Machine-learning estimates, not calculations

compound; symmetry; system; method; result
tetragonal ZrO2; -; interstitial Ti atom [+3]; surrogate HSE06; activation energy for migration 2.46 eV
ZnTe; -; Ge in interstitial configuration in the +2 charge state, zinc-blende; ML-estimated r2SCAN; energy barrier for diffusion (excluding formation) 0.89 eV
wurtzite BeO; -; mobile interstitial S with charge +2; ML-estimated r2SCAN; activation energy for migration 1.78 eV
Sc2O3; -; Be_int(+2), bixbyite; surrogate HSE06; energy barrier for diffusion (excluding formation) 1.94 eV
SiC; F-43m; Zn hopping via vacancies, 3C, on Si's site, paired with a vacancy of Si, charge 0; ML-predicted r2SCAN; rate-limiting migration barrier 4.93 eV